Q: What does ML-r2SCAN+rVV10 give for TlP (No. 129)?
A: The predicted band gap E_g is 0.00 eV.

Task: estimate the ML-r2SCAN result for Al₄Ir₈NbSc₃ (No. 221).
Answer: predicted band gap E_g 0.00 eV